These calculated values have been blurred a little, so none is exact

| Crystal | Space group | Case | Functional | Migration barrier (along [0 1 0]) [eV] |
|---|---|---|---|---|
| θ-aluminum oxide | No. 12 | migration of the fluorine interstitial, 1- charge state | approximate HSE06 hybrid DFT | 1.18 |